Estimated by a model fitted to DFT

* hexagonal Re(10-11)/cubic Mo3Ge(100) stack: estimated r²SCAN+rVV10 work of separation 5.39 J/m²
* P63/mmc MoTe2(0001) on R-3 CaSnO3(0001): estimated r²SCAN+rVV10 work of separation 0.35 J/m²
* Fm-3m Pd(110) on P42/mnm SnO2(101): estimated r²SCAN+rVV10 (remark: this method failed a lab check: work of separation) work of separation 1.96 J/m²
* Fm-3m Al(110) on P-4m2 AlGaAs2(112) [zincblende (110)]: estimated r²SCAN+rVV10 (remark: this method failed a lab check: work of separation) work of separation 1.1 J/m²
* tetragonal Y2BiO2(001)/cubic HfRu(111) stack: estimated r²SCAN+rVV10 work of separation 3.08 J/m²
* antiperovskite Ti3InN(111)/hexagonal InGaO3(0001) stack: estimated r²SCAN+rVV10 (remark: this method failed a lab check: work of separation) work of separation 3.52 J/m²
* MAX-phase Ti2AlN(0001)/rhombohedral RbDyS2(0001) stack: estimated r²SCAN+rVV10 (remark: this method failed a lab check: work of separation) work of separation 0.37 J/m²
* tetragonal MnIr(112)/hexagonal Zn(10-10) stack: estimated r²SCAN+rVV10 work of separation 3.24 J/m²